crystal  space group  case  method  remark  result
cubic lanthanum monobromide  No. 225  -  ML-r²SCAN  -  unscreened plasma frequency ωp from the r²SCAN functional 4.69 eV
P4/nmm SrHBr(001) on F-43m ZnTe(110)  -  -  ML-r²SCAN+rVV10 with HSE06 band edges  -  band offset VBM(film) − VBM(substrate) -1.50 eV
orthorhombic NbSbO4  No. 33  hydrogen in an interstitial position  ML-HSE  further charges may be stable  transition level ε(+1/0) measured from the VBM 3.11 eV
YInO3/Ba0.5Sr0.5HfO3 heterojunction on SrTiO3(001)  -  -  an ML model of a dielectric-dependent hybrid+SOC  this method failed a lab check  band offset CBM(second layer) − CBM(first layer) 0.36 eV